Source of all values: a machine-learned model estimating the named method's output, not calculations or measurements. Some random noise has been added.

Using estimated DFT (r2SCAN), we find that the interfacial segregation energy (energy at the preferred interface site, taking the semiconductor interior as zero) for nickel at an interstitial site at the buried interface of Ga0.9Al0.1O1.5-covered Si (100) (remark: an idealized interface; a learned potential made the glass) is 0.1 eV.
Estimated hybrid DFT (HSE06) puts the binding energy (isolated defects minus complex) for neutral defects for the F–Ta complex (F_{O}–Ta_{Ti}) in anatase titania at 0.6 eV.
Within the estimated DFT (r2SCAN) approximation, the segregation energy (negative when the best interface site is more stable than a site inside the semiconductor) for chlorine at an interstitial site placed at the C49-TiSi2-on-SiGe (110) interface (remark: an idealized interface) takes the value -2.7 eV.
For a Fe–Zn defect pair (Fe_i–Zn_i) in 4H-silicon carbide, the binding energy (neutral defects, positive if bound) expected from estimated hybrid DFT (HSE06) is about 2.12 eV.
Using estimated DFT (r2SCAN), we find that the segregation energy (dopant energy at the best interface site minus that inside the semiconductor) for the TiB2/Si (111) interface with nitrogen at an interstitial site (remark: an idealized interface) is -2.7 eV.
What does estimated DFT (r2SCAN) give for the best-site segregation energy (interface minus semiconductor interior) of the MoIr/SiGe (100) interface with magnesium occupying one Si site (remark: an idealized interface)? -2.3 eV.
This section concerns Pt (001)/β-silicon nitride-type Si3N4 (0001) with 8.0 atoms/nm² of hydrogen between film and substrate (remark: this method failed its lab check), whose interfacial work of separation (both surfaces relaxed, impurity retained by the one that binds it more strongly) in estimated r2SCAN+rVV10 is 1.5 J m⁻².
Estimated interfacial work of separation (both surfaces relaxed, impurity retained by the one that binds it more strongly) for the Al (001)/C49-type TiSi2 (001) junction incorporating carbon at an areal density of 3.2 nm^-2 (remark: not checked against measurements) (estimated DFT (r2SCAN)): 2.0 J m⁻².
Checked the estimated DFT (r2SCAN) work of separation (relaxed, with the impurity staying on whichever surface gives the lower energy) for a layer of Ag (111) on a substrate of α-cristobalite-type SiO2 (111) with 11.4 boron atoms per square nanometre sandwiched between them (remark: not checked against measurements) and got 0.5 J m⁻².
What does estimated DFT (r2SCAN) give for the work of separation (relaxed separated slabs minus the joined interface, per unit area, with the impurity on its preferred side) of the Ag (111)/CaMoO4 (112) stack with carbon at an areal density of 8.1 nm^-2 between the layers (remark: not checked against measurements)? 0.1 J m⁻².
Estimated hybrid DFT (HSE06) puts the interstitial trapping energy for Ge containing an interstitial sodium atom attached to a complex of one vacancy and two P on adjoining lattice sites (remark: all defects neutral) at about 1.77 eV.
What does estimated hybrid DFT (HSE06) give for the binding energy E$_{b}$ for neutral defects (positive = bound) of a silver–sodium defect pair (Ag$_{\mathrm{i}}$–Na$_{\mathrm{i}}$) in 3C-silicon carbide (F$\bar{4}$3m)? 2.88 eV.
